| Crystal | Space group | Case | Method | Remark | Result |
|---|---|---|---|---|---|
| TbZn2B5TeO14 | P-42m | - | ML-r²SCAN | without LO-TO splitting | maximum zone-center phonon frequency (no LO-TO splitting) 1254 cm^-1 |
| Fe3Ge5Ir6Ru2Pt4 | #146 | - | ML-PBEsol | - | bulk resistivity at room temperature 79 micro-ohm cm |
| CaSrF4 | #65 | (010) surface plane | an ML model of the study of adsorption in HSE06 (starting from r2SCAN's structures) | - | CO adsorption energy (HSE06) -0.14 eV |
| SrPtAuCd | F-43m | (111) surface | ML-r2SCAN+rVV10 | - | surface formation energy 0.77 J/m^2 |
| Ni2InSb3 | #6 | - | ML-r2SCAN+rVV10 | - | G 42.7 GPa |
| Sr2W2N5 | #12 | (111) surface plane | ML-r²SCAN | - | surface formation energy 0.80 J/m^2 |
| Th4FeC3 | #38 | (115) surface plane | ML-r²SCAN | - | vacuum work function 2.75 eV |
| ThSi2N4 | #178 | - | ML-r²SCAN | - | estimated band gap Eg 3.12 eV |
| Hf0.7B0.3O1.85 on top of 4H-SiC | - | - | ML-r2SCAN with hybrid band edges | a learned potential made the glass; this method failed a lab check | CBO (Hf0.7B0.3O1.85 relative to 4H-SiC) 1.25 eV |
| SrIrF6 | #225 | - | ML-r²SCAN | - | G 16.2 GPa |
| BiGaS3 | Cm | (21-2) surface | ML-r²SCAN | - | surface formation energy 0.30 J/m^2 |
| Sr4GeSiB4O14 | P-4 | - | ML-r²SCAN | - | incompressibility 129 GPa |